AuRu14Cu7Al3Mg13 (I4/mmm) was studied in ML-DFT-r2SCAN, where its Poisson ratio (ν) equals 0.290.
Within ML-DFT-r2SCAN, a neutral Hf vacancy in Hf2Ag (I4/mmm) (Hf-rich) is found to have a change in net magnetic moment of 0.00 Bohr magnetons.
Within ML-r²SCAN shifted to the HSE06 gap, KF2 (I4/mmm) is found to have an ideal PCE at 0.5 μm absorber thickness (direct transitions only) of 0.0 %.
NbAg2Bi2MoAu2 (R-3m) was studied in ML-DFT-r2SCAN, where its E_coh with spin-orbit coupling equals 3.42 eV per atom.
Within ML-DFT-r2SCAN, the Rb4Si5O12 (001) surface (P-4) is found to have an estimated E_gap at the surface of 3.93 eV.
Within ML-DFT-r2SCAN, NaRbF2 (R-3m) is found to have a mass per unit volume of 3.58 g/cm3.
WBi2Sr3O9 (P-3c1) was studied in ML-r²SCAN shifted to the HSE06 gap, where its α at 589 nm (direct transitions only) equals 0.0 per μm.
Within ML-r²SCAN + spin-orbit coupling, Ca2Bi2O5 (R3m) is found to have a spin-splitting energy ΔE (CB) of 53.5 meV.